Estimates for ideal, clean interfaces

Q: What does surrogate r2SCAN+rVV10 give for an orthorhombic Y4C5(010)/TiSi2(001) (Fddd) stack?
A: The separation work is 2.5 J/m².

Task: estimate the surrogate r2SCAN+rVV10 result for a cubic YSe(100)/cubic InP(100) stack (remark: this method failed a lab check: work of separation).
Answer: separation work 1.3 J/m²

Q: What does surrogate r2SCAN+rVV10 give for P-3m1 TiSe2(0001) on Fm-3m YP(100)?
A: The separation work is 0.7 J/m².

Task: estimate the surrogate r2SCAN+rVV10 result for P-3m1 La2O2Se(0001) on P63mc CdBr2(0001) [4H polytype].
Answer: separation work 0.4 J/m²

Q: What does surrogate r2SCAN+rVV10 give for a cubic RbH(100)/tetragonal GeO2(110) stack?
A: The separation work is 0.6 J/m².

Task: estimate the surrogate r2SCAN+rVV10 result for an orthorhombic TiSi(110)/cubic YZn(100) stack.
Answer: separation work 2.8 J/m²

Task: estimate the surrogate r2SCAN+rVV10 result for Im-3m W(111) on Pm-3m BaMoO3(110).
Answer: separation work 2.4 J/m²

Task: estimate the surrogate r2SCAN+rVV10 result for P42/mnm NiF2(100) on I-42d AgInTe2(110).
Answer: separation work 0.5 J/m²

Q: What does surrogate r2SCAN+rVV10 give for P63/mmc Ta2AlC(0001) on Fm-3m ZrO2(111) (remark: this method failed a lab check: work of separation)?
A: The separation work is 2.2 J/m².

Q: What does surrogate r2SCAN+rVV10 give for Na(110) on TiSi-ended Mn5Si3-structured Ti5Si3(10−11) (remark: this method has passed no lab check, and failed one on pairs that react)?
A: The ideal work of separation (W_sep) is 1.2 J/m².

Task: estimate the surrogate r2SCAN+rVV10 result for a rock-salt InTe(100)/cubic ScNiSb(100) stack (remark: this method failed a lab check: work of separation).
Answer: separation work 1.6 J/m²

Task: estimate the surrogate r2SCAN+rVV10 result for a L12 NbIr3(110)/AlB2-type YSi2(10-10) stack.
Answer: separation work 4.8 J/m²

Task: estimate the surrogate r2SCAN+rVV10 result for an orthorhombic Al4CO4(110)/monoclinic ZnSiO3(100) stack.
Answer: separation work 2 J/m²

Task: estimate the surrogate r2SCAN+rVV10 result for P3121 IrGe4(10-11) on P213 FeSi(100) (remark: this method failed a lab check: work of separation).
Answer: separation work 3 J/m²

Q: What does surrogate r2SCAN+rVV10 give for a hexagonal Sr(10-10)/TiSi2(010) (Fddd) stack?
A: The separation work is 1.9 J/m².

Task: estimate the surrogate r2SCAN+rVV10 result for a hexagonal TaB2(0001)/rhombohedral KErTe2(10-14) stack (remark: this method failed a lab check: work of separation).
Answer: separation work 1.5 J/m²

Task: estimate the surrogate r2SCAN+rVV10 result for a bcc Cs(110)/monoclinic Nb2Se3(10-1) stack.
Answer: separation work 0.9 J/m²

Q: What does surrogate r2SCAN+rVV10 give for Cr(110) on ruthenium diboride-structured RuB2(110) (remark: this method has passed no lab check, and failed one on pairs that react)?
A: The ideal work of separation (W_sep) is 4.8 J/m².

Q: What does surrogate r2SCAN+rVV10 give for a zinc-blende ZnTe(100)/tetragonal Ba3TiS5(001) stack?
A: The separation work is 1.1 J/m².

Task: estimate the surrogate r2SCAN+rVV10 result for a tetragonal V5Si3(101)/CsCl-type HoHg(110) stack.
Answer: separation work 2.9 J/m²

Q: What does surrogate r2SCAN+rVV10 give for a cubic Rb2Se(111)/cubic Rb2S(111) stack?
A: The separation work is 0.4 J/m².

Task: estimate the surrogate r2SCAN+rVV10 result for a CsCl-type NdHg(100)/cubic ZrC(100) stack.
Answer: separation work 2.2 J/m²

Task: estimate the surrogate r2SCAN+rVV10 result for a bcc Na(110)/orthorhombic IrSi(101) stack.
Answer: separation work 1.8 J/m²

Q: What does surrogate r2SCAN+rVV10 give for a fcc Cu(111)/tetragonal HfH2(112) stack?
A: The separation work is 2.6 J/m².

Q: What does surrogate r2SCAN+rVV10 give for I4/mcm W2B(211) on I-42d CuGaTe2(103) (remark: this method failed a lab check: work of separation)?
A: The separation work is 2.3 J/m².

Q: What does surrogate r2SCAN+rVV10 give for a tetragonal CuAl2(110)/tetragonal CoSn2(101) stack?
A: The separation work is 1.7 J/m².

Task: estimate the surrogate r2SCAN+rVV10 result for a tetragonal NiF2(100)/HfO2(001) (Pbca) stack.
Answer: separation work 1.7 J/m²

Task: estimate the surrogate r2SCAN+rVV10 result for Pnma Ru4Si3(001) on P-3m1 SrZn2P2(10-11) (remark: this method failed a lab check: work of separation).
Answer: separation work 1.7 J/m²

Q: What does surrogate r2SCAN+rVV10 give for a C15 HfMo2(110)/fcc Rh(110) stack?
A: The separation work is 6.3 J/m².

Task: estimate the surrogate r2SCAN+rVV10 result for Al(001) on KCl(110) (rock salt structure) (remark: this method failed a lab check: a work of adhesion's change between two substrates).
Answer: ideal work of separation (W_sep) 0.3 J/m²

Q: What does surrogate r2SCAN+rVV10 give for a monoclinic Al2O3(100)/tetragonal AlInAs2(001) [zincblende (100)] stack?
A: The separation work is 0.5 J/m².

Task: estimate the surrogate r2SCAN+rVV10 result for a TiO2(101) (I4_1/amd)/cubic NaCl(100) stack.
Answer: separation work 0.4 J/m²